Estimates for ideal, clean interfaces

- TiSi2(001) [Cmcm]/Mg2Sn(111) stack: estimated r²SCAN+rVV10 (remark: this method failed a lab check: work of separation) work of interfacial separation 0.95 J/m²
- Pt3Si(110)/Fe(100) stack: estimated r²SCAN+rVV10 work of interfacial separation 3.96 J/m²
- P-6m2 NbN(10-12) on R-3m PtCoO2(0001): estimated r²SCAN+rVV10 work of interfacial separation 5.8 J/m²
- Ga(010) on CoSi(110) (FeSi structure): estimated r²SCAN+rVV10 (remark: this method has passed no lab check, and failed one on pairs that react) work of separation (WoS) 2.17 J/m²
- Fm-3m Pd(100) on P42/mnm MgF2(101): estimated r²SCAN+rVV10 (remark: this method failed a lab check: work of separation) work of interfacial separation 0.59 J/m²
- P-3m1 Sb2Te(0001) on I4/mmm Gd2BiO2(001): estimated r²SCAN+rVV10 work of interfacial separation 1.86 J/m²
- GaSb(100)/BaSnO3(100) stack: estimated r²SCAN+rVV10 work of interfacial separation 1.55 J/m²
- BiGaO3(100)/t-ZrO2(001) stack: estimated r²SCAN+rVV10 work of interfacial separation 1.75 J/m²
- VN(100)/GaAs(100) stack: estimated r²SCAN+rVV10 (remark: this method failed a lab check: work of separation) work of interfacial separation 1.18 J/m²
- Nb3Te4(10-10)/Li3Sb(110) stack: estimated r²SCAN+rVV10 (remark: this method failed a lab check: work of separation) work of interfacial separation 0.85 J/m²
- MoO2(−101) (tugarinovite type) covered by La(111): estimated r²SCAN+rVV10 (remark: this method has passed no lab check, and failed one on pairs that react) work of separation (WoS) 3.22 J/m²
- P6/mmm YGa2(10-11) on P-3m1 Ta2C(0001): estimated r²SCAN+rVV10 work of interfacial separation 3.62 J/m²
- P4/mcc NbTe4(100) on P63/mmc Be(0001): estimated r²SCAN+rVV10 work of interfacial separation 0.5 J/m²
- R-3m KNdS2(0001) on P63/mmc Li3P(0001): estimated r²SCAN+rVV10 work of interfacial separation 0.52 J/m²
- LaPd3(100)/LaSb(100) stack: estimated r²SCAN+rVV10 work of interfacial separation 2.27 J/m²
- Hf3Te2(001)/PtSi(100) stack: estimated r²SCAN+rVV10 work of interfacial separation 0.56 J/m²
- CaCrO4(101)/LaOF(100) stack: estimated r²SCAN+rVV10 work of interfacial separation 1.1 J/m²
- cubic TaN(100)/Cu3Ge(100) stack: estimated r²SCAN+rVV10 work of interfacial separation 2.13 J/m²
- SmRh(111)/Li2Se(110) stack: estimated r²SCAN+rVV10 (remark: this method failed a lab check: work of separation) work of interfacial separation 1.2 J/m²
- P-3m1 Ni2In3(0001) on Fm-3m Ba2MgWO6(111): estimated r²SCAN+rVV10 (remark: this method failed a lab check: work of separation) work of interfacial separation 0.97 J/m²
- P4/mbm Nb3B2(100) on P6222 CrSi2(10-10): estimated r²SCAN+rVV10 (remark: this method failed a lab check: work of separation) work of interfacial separation 5.49 J/m²
- P4/mmm FePt(101) on C2/m In2Si2O7(010): estimated r²SCAN+rVV10 (remark: this method failed a lab check: work of separation) work of interfacial separation 1.33 J/m²
- tetragonal MoO2(001)/HfO2(001) [Pbca] stack: estimated r²SCAN+rVV10 (remark: this method failed a lab check: work of separation) work of interfacial separation 2.23 J/m²
- IrO2(110)/Ni(111) stack: estimated r²SCAN+rVV10 work of interfacial separation 2.67 J/m²